SrAuAs2 (Cmcm)
functional: ML-r2SCAN
R(650 nm): 49.5 %

Hf₃ZrSb₂As₂ (P3m1)
functional: ML-r2SCAN
minimum plasma frequency: 2.09 eV

Ba₂Pd₃Ga₄P (P-4m2)
functional: ML-r2SCAN
unscreened plasma energy (minimum over polarisation directions): 1.73 eV

LaY₂Si₂ (I4/mmm)
functional: ML-r2SCAN
minimum plasma frequency: 2.00 eV

Ag₂ZnSiTe₃Se (Cm)
functional: ML-r²SCAN+rVV10
F_vib including zero-point energy at 50 K: 23.4 meV atom⁻¹

Ni₅Sn₂B₃Ir₁₀Rh₅ (P4/mmm)
functional: ML-r2SCAN
cohesive energy per atom: 6.06 eV/atom

BaLaPtY (Amm2)
functional: ML-r2SCAN
ω_p,max: 2.52 eV

KCu₃Se₂ (P-3m1)
functional: ML-r²SCAN+rVV10
m* of holes parallel to the (001) plane: 0.45 m₀

Ba₂Sr₃Tm₁₀O₂₀ (Cmcm)
functional: ML-HSE06
remark: 4f levels left out
estimated min. direct gap: 4.94 eV

MgWTeO₆ (P2₁2₁2)
functional: ML-r²SCAN+rVV10 and r²SCAN
Fröhlich polaron constant α of conduction electrons: 3.68

Zr3RhSc2Ga3 (P-62m)
functional: ML-r2SCAN
longitudinal acoustic velocity: 5.36 km/s

Tl₂RuBr₆ (P-3m1)
functional: ML-HSE06
estimated smallest same-k valence-to-conduction gap with SOC: 1.23 eV